Machine-learning estimates, not calculations

- α-quartz SiO2 (P3221), I_O substitution paired with a Re_Si substitution: ML-HSE06 binding energy (positive if they attract) (Fermi level at mid-gap) 0.84 eV
- silicon, Ge on Si's site next to a vacancy of Si: ML-HSE06 equilibrium binding energy at mid-gap 0.43 eV
- monoclinic HfO2 (P2_1/c), complex formed by vanadium in an interstitial position and Cr in an interstitial position: ML-estimated HSE06 binding energy of the complex (Cr_i′ + vanadium_i′ → (Cr_i–vanadium_i)′′, energy cost of separating the pair) 0.6 eV
- C (Fd-3m), interstitial Co beside Re in place of one C atom: ML-HSE06 complex binding energy, Re_C(+3) + Co_i(+1) → Re_C–Co_i(+4) -2.2 eV